Surrogate-model predictions for possibly hypothetical materials (not calculations).

an ML model of the study of a defect (r2SCAN, against HSE06's band edges, with one trapped carrier's self-interaction removed) predicts that Be on Al's site in GaAl7N8 (Cm) (remark: further charges may be stable) has a defect's formation energy in mid-gap, under the growth that favours it of 1.02 eV.
an ML model of the study of a defect (r2SCAN, against HSE06's band edges) gives a substitutional Rh impurity at the vanadium site in AgVO3 (Cm) (remark: further charges may be stable) a defect's formation energy in mid-gap, under the growth that favours it of 1.85 eV.
ML-r2SCAN with HSE06 band edges gives antisite Mg on the Cd sublattice in MgCd2S3 (Fdd2) (growth conditions most conducive to defect formation) (remark: further charges may be stable) a formation energy with Fermi level in mid gap of 0.02 eV.
ML-r2SCAN with HSE06 band edges gives a substitutional Be impurity at the Al site in Ag2AlBSe4 (I-4) (growth conditions most conducive to defect formation) (remark: further charges may be stable) a formation energy with Fermi level in mid gap of -0.24 eV.
ML-r2SCAN with HSE06 band edges predicts that a native O interstitial in BiB3O6 (C2/c) (growth conditions most conducive to defect formation) (remark: further charges may be stable) has a formation energy with Fermi level in mid gap of 1.89 eV.
ML-r2SCAN with HSE06 band edges predicts that interstitial H in SrSn(PO4)2 (C2/c) (in the growth that favours it most) (remark: further charges may be stable) has a formation energy with Fermi level in mid gap of 0.65 eV.
ML-r2SCAN+rVV10 with HSE06 band edges predicts that Sn on As's site in Ba3Si2As4 (C2/c) (in the growth that favours it most) (remark: further charges may be stable) has a formation energy with Fermi level in mid gap of 1.45 eV.
ML-r2SCAN+rVV10 with HSE06 band edges gives a vacant S site in PbS2 (Ibam) (growth conditions most conducive to defect formation) (remark: further charges may be stable) a formation energy with Fermi level in mid gap of 0.35 eV.